Machine-learning estimates, not calculations

The Li_Hf-S_O complex in monoclinic HfO2 in P21/c was studied in ML-HSE06 (remark: shallow levels aren't counted), where its +3/+1 charge-state transition energy above the VBM equals 1.88 eV.
Within surrogate HSE06, substitutional Hf on the Al site immediately neighbouring the C_i defect in 2H-AlN is found to have a binding energy (attraction positive) for Hf_Al(+1) + C_i(+2) → Hf_Al–C_i(+3) of -0.9 eV.
The P_Ga-V_N pair in wurtzite GaN was studied in estimated HSE06, where its binding energy, neutral complex from neutral partners equals 1.98 eV.
Within ML-predicted HSE06, the As interstitial, q = +5 in Al2O3 (θ-phase) is found to have an energy barrier for diffusion (excluding formation) of 2.1 eV.
A nearest-neighbor pair of Sn on the C site and a Cl_C substitution in 3C-SiC was studied in ML-predicted HSE06, where its fixed-charge binding energy (q = +1) equals 0.15 eV.
The nearest-neighbour configuration of a single Na interstitial and an extra H atom between lattice sites in HfZrO4 in Pc (an ordered alloy) was studied in surrogate HSE06 (remark: shallow levels aren't counted), where its position of the +2/0 level above the VBM equals 3.76 eV.
The 1NN complex of B on the Zn sublattice with a single Hf atom replacing Zn in wurtzite ZnO was studied in surrogate HSE06, where its complex binding energy with E_F at mid-gap equals -0.59 eV.
The Cl_O-Li_In pair in c-In2O3 was studied in ML-estimated HSE06, where its energy gain upon Cl_O(+1) + Li_In(+1) → Cl_O–Li_In(+2) equals 0.73 eV.
Within ML-HSE06, the La_Si-Sc_Si pair in β-Si3N4 is found to have a fixed-charge binding energy for La_Si(0) + Sc_Si(0) → La_Si–Sc_Si(0) of 0.82 eV.
Within ML-HSE06, a complex of phosphorus in place of one silicon atom and interstitial sodium in α-quartz SiO2 is found to have a fixed-charge binding energy for P_Si(+1) + Na_i(+1) → P_Si–Na_i(+2) of -1.29 eV.
Within surrogate HSE06, an extra, interstitial hydrogen atom beside a strontium atom occupying a silicon site in hafnon, HfSiO4 (remark: shallow levels aren't counted) is found to have a E(-1/-3) − E_VBM of 5.78 eV.
Within ML-predicted HSE06, interstitial Cl next to interstitial Li in alpha-SnO in P4/nmm is found to have a binding energy (attraction positive) for Cl_i(-1) + Li_i(+1) → Cl_i–Li_i(0) of 0.65 eV.